Crystal; Space group; System; Theory; Formation energy [eV]
LiGeScTe3; P3m1; neutral Te vacancy, Te-rich; ML-r2SCAN+rVV10; 2.5
Au1 Ca3 Sn3; Imm2; neutral Sn vacancy defect, Sn-rich conditions; ML-r2SCAN meta-GGA; 1.1
Cs1 H6 Ir1 Mn1; P4/nmm; neutral Cs vacancy defect, Cs-rich conditions; ML-r2SCAN meta-GGA; 2.5
Mo2 Po3; P21/m; neutral Po vacancy defect, Po-rich conditions; ML-r2SCAN meta-GGA; 2.1